# Predictions of a model fitted to DFT for known or invented materials (not simulated directly)

YMg5Au6 (P2/m) was studied in ML-r2SCAN meta-GGA, where its plasma frequency equals 6.05 eV.
Within ML-r2SCAN with HSE06 band edges, N on O's site in Ca6YRh(BO3)6 (R-3) (in the growth that favours it most) (remark: further charges may be stable) is found to have a formation energy for EF in the middle of the band gap of 3.54 eV.
VMg10Y3Ca2 (Immm) was studied in ML-r2SCAN meta-GGA, where its plasma frequency equals 2.41 eV.
AlAu3Ni6Si2 (P-3m1) was studied in ML-r2SCAN meta-GGA, where its estimated electronic band gap equals 0.00 eV.
Within ML-r2SCAN+rVV10 with HSE06 band edges, 1L-PdS2/Co(0001) (remark: this method failed a lab check) is found to have an electron injection barrier of 0.76 eV.
Within ML-r2SCAN+rVV10, 30.5La2O3-47.3TiO2-22.1Nb2O5 glass (mol%) (remark: a learned potential made the glass) is found to have a per-atom formation energy of -3.41 eV/atom.
In3SbO6 (Cmc21) was studied in ML-r2SCAN meta-GGA, where its conduction-band effective mass equals 0.82 m_e.
Within ML-r2SCAN meta-GGA, Li2VO6As (P2_1/c) (calculated at 300 K) is found to have a lattice thermal conductivity without isotope scattering of 1.98 W/(m K).